## ordered InSb$_{0.5}$P$_{0.5}$ (#122), native Sb interstitial (Sb$_{\mathrm{i}}$)
ML-r²SCAN+rVV10 with HSE06 band edges results
remark: further charges may be stable
(+/0) level relative to the valence band maximum: 0.62 eV

## Cs2CaCdBi2 (P-4m2), Y on Ca's site
ML-r²SCAN+rVV10 with HSE06 band edges results
remark: further charges may be stable
(+/0) level relative to the valence band maximum: 0.84 eV

## Nb$_{2}$S$_{9}$ (#2), F dopant on a S site (FS)
ML-HSE06 hybrid DFT results
remark: further charges may be stable
(+/0) level relative to the valence band maximum: 0.10 eV

## Cu$_{2}$InGaS$_{4}$ (#82), Sn dopant on an In site (SnIn)
ML-HSE06 hybrid DFT results
remark: further charges may be stable
(+/0) level relative to the valence band maximum: 1.33 eV

## Cu$_{2}$PSe$_{3}$ (#14), H at an interstitial site (H$_{\mathrm{i}}$)
ML-HSE06 hybrid DFT results
remark: further charges may be stable
(+/0) level relative to the valence band maximum: 0.58 eV

## ordered Cd$_{0.5}$Hg$_{0.5}$S (#115), native S interstitial (S$_{\mathrm{i}}$)
ML-HSE06 hybrid DFT results
remark: further charges may be stable
(+/0) level relative to the valence band maximum: 0.59 eV

## NbO(AsO$_{4}$) (#85), W dopant on a Nb site (WNb)
ML-HSE06 hybrid DFT results
remark: further charges may be stable
(+/0) level relative to the valence band maximum: 3.55 eV

## Li4Ta3NbO12 (R3), C on Ta's site
ML-r²SCAN with HSE06 band edges results
remark: further charges may be stable
(+/0) level relative to the valence band maximum: 1.60 eV